The following values are all machine-learning estimates of the named functional's results, rather than calculations or measurements. Some random noise has been added.

Based on surrogate HSE, the cluster binding energy (isolated neutral vacancy and dopants minus the neutral cluster) for a single B2AsV defect in diamond cubic Si (Fd-3m) is estimated at about 2.70 eV.
For the interstitial-to-cluster binding energy of the complex formed when an interstitial Ta atom joins the In4V cluster in α-Ge (remark: all defects neutral), surrogate HSE yields 1.46 eV.
The pairing energy (isolated defects minus complex) for neutral pair from neutral constituents that surrogate HSE assigns to the (Cr(La)–Sb(O)) defect complex in hexagonal lanthanum oxide is 1.77 eV.
In the surrogate HSE description of the (H_Ge + Ru_i) complex in Ge (germanium), the binding energy (positive if they attract) (between neutral defects) is about 2.5 eV.
Note on the V3Ge (relaxed from COD 1538974)/Ge(110) heterointerface hosting the Cr_i defect (remark: an idealized interface): segregation energy (final minus initial energy as the dopant leaves the semiconductor interior for the best interface site) with surrogate r²SCAN is about -3.7 eV.
Method: surrogate HSE; property: pairing energy (positive means attraction) for neutral pair from neutral constituents; structure: As on Ga's site next to interstitial Al in β-Ga2O3 (C2/m); value: 0.9 eV.
Going by surrogate HSE, the binding energy (positive if they attract) (between neutral defects) for H on Ge's site next to interstitial Fe in zinc-blende SiGe (F-43m, an ordered alloy) should be 3.66 eV.
Density functional theory with surrogate r²SCAN+rVV10 puts the relaxed separation energy per unit area for the Bi(0001)/NiSi(111) stack with 0.57 ML of Cl between the layers (remark: this method has passed no lab check, and failed one on pairs that react) at 0.63 J/m².
Density functional theory with surrogate HSE puts the Eb (neutral pair from neutral constituents, positive means attraction) for a pair made of a Sc interstitial defect and a substitutional Mn impurity at the Ga site in Ga1 Sb1 at about 1.1 eV.
Within the surrogate HSE approximation, the binding energy Eb (neutral pair from neutral constituents, positive means attraction) for a Mn substitutional neighboring a Ti interstitial defect (Mn_Si–Tiᵢ) in Si-I takes the value 2.4 eV.
